Properties predicted by machine learning for known or invented materials.

With ML-hybrid DFT (HSE06), we obtain for La2SiO5 [C2/c] an average volume per atom of 15.9 Å³/atom.

With ML-r2SCAN+rVV10, we obtain for NaBiS2 [I4_1/amd] an average volume per atom of 23.6 Å³/atom.

Calculations on TiGeSe [P4/ncc] with ML-r2SCAN+D4 yield an average volume per atom of 17.1 Å³/atom.

Calculations on Ag2Al2Se3O [P-3c1] with ML-hybrid DFT (HSE06) yield an average volume per atom of 20.9 Å³/atom.

Calculations on GdRhZn [P-62m] with ML-r2SCAN+rVV10 yield an average volume per atom of 18.8 Å³/atom.

With ML-r2SCAN+rVV10, we obtain for SrLaGd [I4/mmm] an average volume per atom of 40.4 Å³/atom.

Calculations on TlTaSeBr4 [C2] with ML-r2SCAN+rVV10 yield an average volume per atom of 30.3 Å³/atom.

With ML-DFT (r2SCAN), we obtain for CaFeCoP2 [P4/nmm] an average volume per atom of 14.4 Å³/atom.